Calculated results with some random noise added

formula	space group	system	theory	transition level above valence band (0/-1) [eV]
monoclinic HfO2	P21/c	1NN complex of the W-on-Hf substitution with substitutional Y on the Hf site	approximate HSE06	3.57